Estimated by a model fitted to DFT

compound, functional, remark, interface separation energy [J m-2]
cubic NiMnSb(111) deposited on trigonal MgO2H2(0001), surrogate r2SCAN+rVV10, this method failed a lab check: work of separation, 0.7